Ce$_2$O$_6$Pu (Immm); ML-r2SCAN; hole mass: 3.4 m_e
Al$_3$Ca$_8$H$_3$Pd$_2$Se$_{12}$ (R-3); ML-r²SCAN+rVV10; hole mass: 3.8 m_e
Al$_7$P$_8$Sc (P3m1); ML-r2SCAN; hole mass: 1.07 m_e
B$_2$CaDy$_2$S$_6$Te (Cc); ML-r²SCAN+rVV10; hole mass: 1.82 m_e
NaInGe2O6 (C2/c); ML-r2SCAN; hole mass: 4.2 m_e
Mn$_2$O$_5$P (Pnma); ML-r²SCAN+U; hole mass: 3.9 m_e
C$_{28}$H$_{24}$N$_6$NiO$_4$Sn$_4$ (P-1); ML-r²SCAN+rVV10; hole mass: 9.1 m_e
O$_{12}$Rb$_2$Te$_3$Zr (R-3m); ML-r2SCAN; hole mass: 2.95 m_e
Cl$_3$IPdRb$_2$ (Amm2); ML-r²SCAN+rVV10; hole mass: 2.73 m_e
B$_4$Cu$_3$Mn$_2$O$_{11}$ (P3$_2$21); ML-r2SCAN; hole mass: 11.7 m_e
fresnoite-type O$_8$Si$_2$Sr$_2$Ti; ML-r2SCAN; hole mass: 3.8 m_e
Cl$_9$Cs$_3$MgMn$_2$ (P-3m1); ML-r²SCAN+U+rVV10; hole mass: 4.1 m_e
CsP3O8 (P-1); ML-r2SCAN; hole mass: 13.8 m_e
Np3OBr7 (P3m1); ML-r²SCAN+rVV10; hole mass: 25.0 m_e
F$_{18}$Y$_7$ (P-1); ML-r²SCAN+U; hole mass: 7.4 m_e
PbRb$_2$Sb$_2$Sr (Ibam); ML-r²SCAN+rVV10; hole mass: 0.81 m_e